- amorphous Te21Si16Se63: ML-r2SCAN+rVV10 (remark: a learned potential made the glass) density 4.18 g/cm³
- amorphous Si0.62Y0.26B0.12O1.81: ML-r2SCAN+rVV10 (remark: a learned potential made the glass) density 3.08 g/cm³
- amorphous P0.06Te0.3Se0.64: ML-r2SCAN+rVV10 (remark: a learned potential made the glass) density 4.71 g/cm³
- amorphous Si58B42 oxynitride with 45% N: ML-r2SCAN+rVV10 (remark: a learned potential made the glass) density 2.33 g/cm³
- amorphous S35Te44P21: ML-r2SCAN+rVV10 (remark: a learned potential made the glass) density 4.04 g/cm³
- amorphous Ga0.37Se0.63: ML-r2SCAN+rVV10 (remark: a learned potential made the glass) density 4.70 g/cm³
- amorphous In0.13As0.57Te0.3: ML-r2SCAN+rVV10 (remark: a learned potential made the glass) density 5.38 g/cm³
- amorphous Co0.69Ta0.21Zr0.1: ML-DFT-r2SCAN (remark: a learned potential made the glass) density 10.98 g/cm³
- amorphous Ge0.15Sb0.33Se0.52: ML-r2SCAN+rVV10 (remark: a learned potential made the glass) density 5.10 g/cm³
- amorphous Ti0.53Si0.41Ca0.06O1.94: ML-r2SCAN+rVV10 (remark: a learned potential made the glass) density 3.05 g/cm³
- amorphous In0.13Si0.12P0.08S0.67: ML-r2SCAN+rVV10 (remark: a learned potential made the glass) density 2.73 g/cm³
- amorphous Nb65Mg20Sr15 oxide: ML-r2SCAN+rVV10 (remark: a learned potential made the glass) density 4.45 g/cm³
- amorphous As0.09Se0.64S0.27: ML-r2SCAN+rVV10 (remark: a learned potential made the glass) density 3.66 g/cm³
- amorphous Y62Ba38 oxide: ML-r2SCAN+rVV10 (remark: a learned potential made the glass) density 5.16 g/cm³
- amorphous Fe0.62Ta0.13B0.25: ML-DFT-r2SCAN (remark: a learned potential made the glass) density 9.26 g/cm³
- amorphous Ga0.41Zn0.06Se0.53: ML-r2SCAN+rVV10 (remark: a learned potential made the glass) density 4.87 g/cm³
- amorphous Ge0.4Sb0.16Te0.44: ML-r2SCAN+rVV10 (remark: a learned potential made the glass) density 5.62 g/cm³
- amorphous Ge0.4Si0.28W0.25Ti0.07O2.25: ML-r2SCAN+rVV10 (remark: a learned potential made the glass) density 3.80 g/cm³
- amorphous Co0.56La0.3Si0.14: ML-DFT-r2SCAN (remark: a learned potential made the glass) density 7.02 g/cm³
- amorphous Hf72Zr18Ti10 oxide: ML-r2SCAN+rVV10 (remark: a learned potential made the glass) density 8.29 g/cm³
- amorphous Si0.61La0.26Al0.13O1.8: ML-r2SCAN+rVV10 (remark: a learned potential made the glass) density 3.61 g/cm³
- amorphous Ta0.35As0.48Te0.17: ML-r2SCAN+rVV10 (remark: a learned potential made the glass) density 8.86 g/cm³
- amorphous Hf0.6La0.2Ta0.2O2: ML-r2SCAN+rVV10 (remark: a learned potential made the glass) density 8.51 g/cm³
- amorphous Pb73Si15Nb12 oxide: ML-r2SCAN+rVV10 (remark: a learned potential made the glass) density 7.18 g/cm³
- amorphous Sn0.63Ga0.25Zn0.12O1.75: ML-r2SCAN+rVV10 (remark: a learned potential made the glass) density 6.26 g/cm³
- amorphous In45Zn34Sn21 oxide: ML-r2SCAN+rVV10 (remark: a learned potential made the glass) density 6.50 g/cm³
- amorphous Hf56La44 oxynitride with 33% N: ML-r2SCAN+rVV10 (remark: a learned potential made the glass) density 8.03 g/cm³
- amorphous Al63La32B5 oxynitride with 39% N: ML-r2SCAN+rVV10 (remark: a learned potential made the glass) density 4.43 g/cm³
- amorphous Ge22Sb31Se28Te19: ML-r2SCAN+rVV10 (remark: a learned potential made the glass) density 5.40 g/cm³
- amorphous Sn0.22Sb0.39Se0.39: ML-r2SCAN+rVV10 (remark: a learned potential made the glass) density 5.75 g/cm³
- amorphous In11Se53S36: ML-r2SCAN+rVV10 (remark: a learned potential made the glass) density 3.83 g/cm³
- amorphous Ti0.58Co0.22B0.2: ML-DFT-r2SCAN (remark: a learned potential made the glass) density 5.50 g/cm³